Estimates from a network trained on simulations (not first-principles results):

1. triclinic Na4SnGeBr2Cl6 in P1: ML-G0W0 with spin-orbit coupling estimated VBM–CBM gap 4.40 eV
2. amorphous Ge51As7Al13Te29: ML-r2SCAN+rVV10 (remark: a learned potential made the glass) per-atom formation energy -0.04 eV atom⁻¹